A fitted model's guesses for materials that may not exist (not first-principles results):

compound	symmetry	functional	electronic permittivity
BaHgZrS₄	Ama2	ML-r²SCAN and r²SCAN+rVV10	5.67
BaCa2GaO4F	I4/mcm	ML-hybrid DFT (HSE06)	3.32